{"formula": "SrMnSbF(102) slab", "sg": "P4/nmm, no. 129", "xc": "ML-r2SCAN+rVV10", "occupied surface-state energy referenced to the valence band top [eV]": 0.312}
{"formula": "potassium trioxochlorochromate (KCrO3Cl)", "sg": "P21/c, no. 14", "case": "(001) surface", "xc": "ML-DFT (r2SCAN)", "occupied surface-state energy referenced to the valence band top [eV]": 0.123}
{"formula": "Ba(SON)2(011) slab", "sg": "P21/c, no. 14", "xc": "ML-DFT (r2SCAN)", "occupied surface-state energy referenced to the valence band top [eV]": 0.261}
{"formula": "K2Fe2CuF10(001) slab", "sg": "C2/c, no. 15", "xc": "ML-r2SCAN+U", "occupied surface-state energy referenced to the valence band top [eV]": 0.216}
{"formula": "CaTm2Sb2O7", "sg": "R32", "case": "(01-12) surface", "xc": "ML-DFT (r2SCAN)", "occupied surface-state energy referenced to the valence band top [eV]": 0.296}
{"formula": "SrZnAsF(101) slab", "sg": "P4/nmm, no. 129", "xc": "ML-DFT (r2SCAN)", "occupied surface-state energy referenced to the valence band top [eV]": 0.141}
{"formula": "Sr2Ge3O8(110) slab", "sg": "C2/m, no. 12", "xc": "ML-DFT (r2SCAN)", "occupied surface-state energy referenced to the valence band top [eV]": 0.240}
{"formula": "Ba3Hf2ZrO9(10-11) slab", "sg": "P-3m1, no. 164", "xc": "ML-DFT (r2SCAN)", "occupied surface-state energy referenced to the valence band top [eV]": 0.280}
{"formula": "CuGaO(NbO4)", "sg": "P21/c", "case": "(10-2) surface", "xc": "ML-DFT (r2SCAN)", "occupied surface-state energy referenced to the valence band top [eV]": 0.261}
{"formula": "Ca2DyRuO6(001) slab", "sg": "C2/m, no. 12", "xc": "ML-DFT (r2SCAN)", "occupied surface-state energy referenced to the valence band top [eV]": 0.320}
{"formula": "AlAuSe3(110) slab", "sg": "I41/amd, no. 141", "xc": "ML-DFT (r2SCAN)", "occupied surface-state energy referenced to the valence band top [eV]": 0.173}
{"formula": "Mg2La2ZnW2O12(14-50) slab", "sg": "R-3, no. 148", "xc": "ML-DFT (r2SCAN)", "occupied surface-state energy referenced to the valence band top [eV]": 0.449}
{"formula": "Ba7Hf(BO3)6(10-10) slab", "sg": "R-3, no. 148", "xc": "ML-DFT (r2SCAN)", "occupied surface-state energy referenced to the valence band top [eV]": 0.322}
{"formula": "diniobium pentoxide (Nb2O5)", "sg": "Pmma, no. 51", "case": "(102) surface", "xc": "ML-DFT (r2SCAN)", "occupied surface-state energy referenced to the valence band top [eV]": 0.538}
{"formula": "Al2TiO5", "sg": "Pnnm", "case": "(101) surface", "xc": "ML-DFT (r2SCAN)", "occupied surface-state energy referenced to the valence band top [eV]": 0.235}
{"formula": "KNaSi10O21", "sg": "P2/c", "case": "(100) surface", "xc": "ML-DFT (r2SCAN)", "occupied surface-state energy referenced to the valence band top [eV]": 0.67}